Rough figures, taken from calculations and perturbed at random

monoclinic hafnium oxide, carbon dopant on an oxygen site paired with a barium dopant on a hafnium site | approximate HSE06 (remark: Ba_Hf–C_O(-2) has rearranged away from the named sites; the host may rearrange around Ba_Hf–C_O(-2)) | (2−/4−) transition level above the valence band: 5.13 eV